Surrogate-model predictions

## P63/mmc WB2(10-12) on Fm-3m KCl(100)
estimated r²SCAN+rVV10 results
remark: this method failed a lab check: work of separation
ideal work of separation: 0.59 J/m²

## film of Ru2Si(010) [Pnma] on BaMgF4(010) [Cmc21]
estimated r²SCAN+rVV10 results
remark: this method failed a lab check: work of separation
ideal work of separation: 0.54 J/m²